ML estimates for possibly hypothetical materials

Calculations on GeSe (100) on TiO2 (100) [P42/mnm], coincidence cell 3 with ML-r2SCAN+rVV10 with HSE06 band edges yield a valence band offset ΔE_v (positive if lower in the substrate) of 2.9 eV.
Calculations on amorphous 71.8BaO·28.2Nb2O5 with ML-r2SCAN+rVV10 (remark: a learned potential made the glass) yield a density of 5.0 g/cm3.
With ML-r2SCAN, we obtain for trigonal calcium gallium silicide CaGaSi (P3m1) an intraband plasma frequency of 4.3 eV.
Calculations on the interface of In0.5Ga0.5Sb with Al0.625Ga0.375As0.3125Sb0.6875 on a (001) InAs substrate with ML-HSE06+SOC (remark: this method failed a lab check) yield a conduction band offset ΔE_c (positive if lower in the first layer) of 0.4 eV.
Calculations on a-Si0.76Y0.24O1.02N0.574 with an ML model of a learned potential yield a density of 3.3 g/cm3.
Calculations on hexagonal Hf-Mn-Al-Fe compound Hf3Mn4Al6Fe15 (P-6) with ML-r2SCAN yield an intraband plasma frequency of 1.9 eV.
With ML-r2SCAN with HSE06 band edges, we obtain for the TiTe/SiGe (110) interface (remark: this method failed a lab check) an n-type Schottky barrier height of 0.6 eV.
With ML-r2SCAN with HSE06 band edges, we obtain for v_Ta in monoclinic zinc tantalate (C2) (remark: further charges may be stable) a trap level E_t − E_v (0/−) of 1.5 eV.
Calculations on O_i in rhombohedral cobalt lutetium oxide Co3LuO6 (R-3) with ML-HSE06 (remark: further charges may be stable) yield a trap level E_t − E_v (+/0) of 0.8 eV.
With ML-r2SCAN+rVV10, we obtain for a neutral Cu vacancy in Hf5Pt2Cu3In3Sn2 (R3m) (Cu-rich) a formation energy E_f of 1.9 eV.
Calculations on orthorhombic cesium palladium sulfide Cs2PdS (Cmcm) with ML-r2SCAN+rVV10 yield an average LTC at 300 K excluding isotope scattering, from r2SCAN Boltzmann transport calculations of 0.8 W/mK.
With ML-r2SCAN with HSE06 band edges, we obtain for H_i in monoclinic copper mercury gallium selenide CuHg2GaSe4 (C2/c) (in the growth that favours it most) (remark: further charges may be stable) an E_form (E_F at midgap) of 1.1 eV.
Calculations on Bi(0001) on MgTiO3(0001) (ilmenite structure) with ML-r2SCAN+rVV10 (remark: this method failed a lab check) yield a separation work of 0.4 J/m^2.
Calculations on In_i in tetragonal gallium bismuth phosphide Ga2BiP (I-42d) with an ML model of the study of a defect (r2SCAN+rVV10, against HSE06's band edges) (remark: further charges may be stable) yield a defect formation energy at mid-gap under the most favorable growth conditions of 2.8 eV.
Calculations on monoclinic BiSb7Te12 (C2/m) with ML-r2SCAN and r2SCAN+rVV10 yield an electronic contribution to the dielectric constant of 32.
With ML-r2SCAN, we obtain for monoclinic yttrium tantalate (C2/c) a mean linear CTE at 300 K of 9 ×10⁻⁶ K⁻¹.
With ML-r2SCAN+rVV10 with HSE06 band edges, we obtain for the Fe (100)/InPO4 (011) interface (remark: this method failed a lab check) an n-type Schottky barrier height of 1.3 eV.
Calculations on a (001) slab of tetragonal Rb4La3LuZr6O20 (I4/mmm) with ML-r2SCAN+U+rVV10 yield an ionisation energy of 4.0 eV.
Calculations on the Ti–Hf antisite pair in tetragonal lead hafnium titanium oxide Pb4HfTi3O12 (I4mm) (charge: 0) with ML-r2SCAN yield an energy cost of swapping two nearby atoms of 0.0 eV.
Calculations on monoclinic Cd2SiGeAs2P2 (P2/c) (at 300 K) with ML-r2SCAN yield a k_L (no isotope scattering) of 6 W/mK.
Calculations on orthorhombic La-Pd-Ga compound La4PdGa3 (Pmm2) with ML-HSE06 yield an estimated VBM–CBM gap of 0.0 eV.
With ML-r2SCAN+rVV10, we obtain for monoclinic Bi4InTeSe2 (P2/m) an intraband plasma frequency of 5.0 eV.
Calculations on Co2GeO3 (Cm) with ML-r2SCAN yield an average LTC at 300 K excluding isotope scattering, from r2SCAN Boltzmann transport calculations of 7 W/mK.
With ML-r2SCAN+rVV10, we obtain for cubic hafnium zirconium oxide HfZr3O (Pm-3m) an estimated VBM–CBM gap of 0.0 eV.
Calculations on tetragonal silver nickel chloride Ag2Ni3Cl8 (I41/a) with ML-HSE06 yield an estimated VBM–CBM gap of 3.5 eV.
With ML-r2SCAN+rVV10, we obtain for Pt3Sn (111)/HfO2 (001) (tetragonal zirconia type) (remark: this method failed a lab check) a separation work of 0.9 J/m^2.
Calculations on a (101) slab of tetragonal CsClF4 (I4/mcm) with ML-r2SCAN yield a surface energy of 0.1 J/m^2.
With ML-HSE06, we obtain for orthorhombic CaMg4CN2 (Amm2) an estimated VBM–CBM gap of 1.6 eV.
Calculations on tetragonal Gd4Bi9P3Se9S6 (P4mm) with ML-r2SCAN+rVV10 yield a m_e* of 0.21 m_0.
With ML-r2SCAN+rVV10, we obtain for XeF2 (101) on top of Cu (111) (remark: this method failed a lab check) an ideal work of separation (W_sep) of 1.9 J/m^2.
With ML-r2SCAN+rVV10, we obtain for ScPtSb (110) on top of Cu2HgGeS4 (110) (remark: this method failed a lab check) an ideal work of separation (W_sep) of 1.5 J/m^2.
With ML-HSE06, we obtain for N_O in monoclinic calcium peroxide (C2/c) (remark: further charges may be stable) a trap level E_t − E_v (0/−) of 3.0 eV.